{"formula": "ZnCdAg12Se8", "sg": "P2, No. 3", "xc": "ML-r²SCAN+rVV10", "vibrational Helmholtz free energy at 600 K [meV per atom]": -249}
{"formula": "ordered Ba0.25Sr0.75Te", "sg": "P4/mmm, No. 123", "xc": "ML-r²SCAN+rVV10", "vibrational Helmholtz free energy at 600 K [meV per atom]": -244}
{"formula": "Sc5GeSi4", "sg": "I4/m", "xc": "ML-DFT-r2SCAN", "vibrational Helmholtz free energy at 600 K [meV per atom]": -103}
{"formula": "ZrP2O6F2", "sg": "P-3m1, No. 164", "xc": "ML-r²SCAN+rVV10", "vibrational Helmholtz free energy at 600 K [meV per atom]": -15}
{"formula": "Ba8CaSb6", "sg": "R-3, No. 148", "xc": "ML-r²SCAN+rVV10", "vibrational Helmholtz free energy at 600 K [meV per atom]": -266}
{"formula": "orthorhombic NdGaO3", "xc": "ML-DFT-r2SCAN", "vibrational Helmholtz free energy at 600 K [meV per atom]": -57}
{"formula": "AgRh2SbO6", "sg": "R3, No. 146", "xc": "ML-DFT-r2SCAN", "vibrational Helmholtz free energy at 600 K [meV per atom]": -44}
{"formula": "GdLuAcO3N", "sg": "Pnma, No. 62", "xc": "ML-DFT-r2SCAN", "vibrational Helmholtz free energy at 600 K [meV per atom]": -102}
{"formula": "Ta3W2Cr", "sg": "Cmmm, No. 65", "xc": "ML-DFT-r2SCAN", "vibrational Helmholtz free energy at 600 K [meV per atom]": -164}
{"formula": "Ba5Sr4Co8As10", "sg": "I4/m", "xc": "ML-DFT-r2SCAN", "vibrational Helmholtz free energy at 600 K [meV per atom]": -187}
{"formula": "NaLi2AsO4", "sg": "Pmn21, No. 31", "xc": "ML-DFT-r2SCAN", "vibrational Helmholtz free energy at 600 K [meV per atom]": -29}
{"formula": "Mn2Fe2O7", "sg": "Fd-3m", "xc": "ML-DFT-r2SCAN", "vibrational Helmholtz free energy at 600 K [meV per atom]": -25}
{"formula": "SnY2Se4", "sg": "Imma, No. 74", "xc": "ML-r²SCAN+rVV10", "vibrational Helmholtz free energy at 600 K [meV per atom]": -205}
{"formula": "CsSnP3", "sg": "R-3m", "xc": "ML-r²SCAN+rVV10", "vibrational Helmholtz free energy at 600 K [meV per atom]": -158}
{"formula": "La3Ni2Si2", "sg": "Immm", "xc": "ML-DFT-r2SCAN", "vibrational Helmholtz free energy at 600 K [meV per atom]": -185}
{"formula": "LiGdTe2", "sg": "R-3m, No. 166", "xc": "ML-DFT-r2SCAN", "vibrational Helmholtz free energy at 600 K [meV per atom]": -220}
{"formula": "Sr2Li2SbP", "sg": "P63/mmc, No. 194", "xc": "ML-DFT-r2SCAN", "vibrational Helmholtz free energy at 600 K [meV per atom]": -149}
{"formula": "Nd4LuAlAs2O6", "sg": "P21/c", "xc": "ML-DFT-r2SCAN", "vibrational Helmholtz free energy at 600 K [meV per atom]": -99}
{"formula": "Cu3Ga2CrO6", "sg": "P63/mcm, No. 193", "xc": "ML-DFT-r2SCAN", "vibrational Helmholtz free energy at 600 K [meV per atom]": -48}
{"formula": "Ru4Pt7Rh21", "sg": "Fm-3m, No. 225", "xc": "ML-DFT-r2SCAN", "vibrational Helmholtz free energy at 600 K [meV per atom]": -155}
{"formula": "V5Se8", "sg": "P63/mmc", "xc": "ML-DFT-r2SCAN", "vibrational Helmholtz free energy at 600 K [meV per atom]": -137}
{"formula": "Li16Ta2SeN8", "sg": "R-3, No. 148", "xc": "ML-DFT-r2SCAN", "vibrational Helmholtz free energy at 600 K [meV per atom]": -22}
{"formula": "Rb3Sb", "sg": "Fm-3m", "xc": "ML-r²SCAN+rVV10", "vibrational Helmholtz free energy at 600 K [meV per atom]": -309}
{"formula": "NbPt2", "sg": "P6/mmm, No. 191", "xc": "ML-DFT-r2SCAN", "vibrational Helmholtz free energy at 600 K [meV per atom]": -187}
{"formula": "YMg2Cr3S8", "sg": "P1", "xc": "ML-DFT-r2SCAN", "vibrational Helmholtz free energy at 600 K [meV per atom]": -98}
{"formula": "GdIrO3", "sg": "Pnma, No. 62", "xc": "ML-DFT-r2SCAN", "vibrational Helmholtz free energy at 600 K [meV per atom]": -65}
{"formula": "LiSe", "sg": "Fm-3m, No. 225", "xc": "ML-DFT-r2SCAN", "vibrational Helmholtz free energy at 600 K [meV per atom]": -164}
{"formula": "Sr4Ca2PbS7", "sg": "P-1, No. 2", "xc": "ML-r²SCAN+rVV10", "vibrational Helmholtz free energy at 600 K [meV per atom]": -161}
{"formula": "Sr3Cr2S6", "sg": "R-3c, No. 167", "xc": "ML-DFT-r2SCAN", "vibrational Helmholtz free energy at 600 K [meV per atom]": -132}
{"formula": "Ba2GaH7", "sg": "C2/c, No. 15", "xc": "ML-DFT-r2SCAN", "vibrational Helmholtz free energy at 600 K [meV per atom]": 32}
{"formula": "SrPt3S6", "sg": "Cmmm, No. 65", "xc": "ML-DFT-r2SCAN", "vibrational Helmholtz free energy at 600 K [meV per atom]": -114}
{"formula": "PbMn2TiO8", "sg": "Cmmm, No. 65", "xc": "ML-r²SCAN+U", "vibrational Helmholtz free energy at 600 K [meV per atom]": -28}